At the ML-r²SCAN level, Ba6In2OF [Fm-3m] (remark: without LO-TO splitting) shows a maximum zone-center phonon frequency (no LO-TO splitting) of 256 1/cm.